Rough figures, taken from calculations and perturbed at random

compound  system  method  remark  result
zinc-blende indium monophosphide  vacancy-mediated As diffusion on the P sublattice, singly negative  approximate r2SCAN  -  E_mig for 3D diffusion 1.77 eV
bulk 2H-tungsten(IV) selenide  K_i migration, singly positive  approximate HSE06  r2SCAN's barrier changed by -0.31 eV from the smaller supercell to the larger, so it may not be converged in the cell's size  energy barrier for migration within the (0 0 1) plane 1.2 eV